Values estimated by a neural network for known or invented materials (not calculations)

* Mg5Ga10Ge3Au12 [P4/nmm]: ML-r²SCAN plasma frequency 5.36 eV
* GdAlSiO5 [P4/mmm]: ML-r²SCAN shear modulus 97 GPa
* La6CoIn2C [P-1]: ML-r²SCAN plasma frequency 1.99 eV
* Sc(0001) on YVO4(110) (zircon structure): ML-r2SCAN+rVV10 with HSE06 band edges electron barrier 0.33 eV
* trigonal AcAlWO6 [P-31c]: ML-r²SCAN bulk modulus 146 GPa
* rhombohedral Ca2MnSiO6 [R3m], (01-18) slab: ML-r2SCAN+U surface energy 1.35 J/m²
* Ti2MgSiSe4 [Pmn21], Ti migration by the vacancy mechanism, charge: 1, path: the easiest: ML-r2SCAN on a learned potential's paths migration barrier 1.48 eV
* monolayer BiOI on RhTe2: ML-r2SCAN+rVV10 unrelaxed work of separation 0.24 J/m²